Neural-network predictions for known or invented materials (not first-principles results):

When Pb4Ru4VTa3Pu2 (space group #87) is calculated with ML-r2SCAN, the formation energy per atom is -0.2 eV/atom.

When amorphous iron-zirconium-cobalt (70 at.% Fe, 16 at.% Zr and 14 at.% Co) is calculated with ML-r2SCAN (remark: a learned potential made the glass; the modulus is about 15% above a fully relaxed glass's), the Young's modulus of elasticity is 130 GPa.